Estimated by a model fitted to DFT

{"compound": "Pbam Pb3O4(100) with a Pnma Co2Si(100) overlayer", "method": "ML-predicted r2SCAN+rVV10", "remark": "this method failed a lab check: work of separation", "separation work [J m-2]": 2.11}
{"compound": "P4/mmm K2PdCl4(111) with a P4/mmm MnIr(112) overlayer", "method": "ML-predicted r2SCAN+rVV10", "remark": "this method failed a lab check: work of separation", "separation work [J m-2]": 1.65}
{"compound": "Pnma LaAsTe(101) with a Fm-3m DyH2(111) overlayer", "method": "ML-predicted r2SCAN+rVV10", "remark": "this method failed a lab check: work of separation", "separation work [J m-2]": 0.88}
{"compound": "Fm-3m Mg2Si(110) with a P-4m2 AlInP2(112) [zincblende (110)] overlayer", "method": "ML-predicted r2SCAN+rVV10", "separation work [J m-2]": 1.11}
{"compound": "Fm-3m Ar(110) with a Fm-3m MnS(100) overlayer", "method": "ML-predicted r2SCAN+rVV10", "separation work [J m-2]": 0.16}
{"compound": "I4/mmm La2O2Te(101) with a Cmcm TaB(001) overlayer", "method": "ML-predicted r2SCAN+rVV10", "remark": "this method failed a lab check: work of separation", "separation work [J m-2]": 1.44}
{"compound": "Fm-3m ScAs(100) with a Pnma ZrPtGe(001) overlayer", "method": "ML-predicted r2SCAN+rVV10", "separation work [J m-2]": 1.95}
{"compound": "P-6m2 TaN(10-11) on Fd-3m LiGa(111)", "method": "ML-predicted r2SCAN+rVV10", "separation work [J m-2]": 2.65}
{"compound": "Im-3m Cr(110) with an Im-3m Na(100) overlayer", "method": "ML-predicted r2SCAN+rVV10", "separation work [J m-2]": 1.3}
{"compound": "Ag(001)/Si-terminated 312 MAX-type Ti3SiC2(0001) stack", "method": "ML-predicted r2SCAN+rVV10", "remark": "this method has passed no lab check, and failed one on pairs that react", "ideal work of separation (W_sep) [J m-2]": 2.25}
{"compound": "F-43m InP(100) with a P6/mmm YB2(11-20) overlayer", "method": "ML-predicted r2SCAN+rVV10", "remark": "this method failed a lab check: work of separation", "separation work [J m-2]": 2.29}
{"compound": "P6_3/mmc MnTe(10-12) with a Pnma GeSe(100) overlayer", "method": "ML-predicted r2SCAN+rVV10", "separation work [J m-2]": 0.4}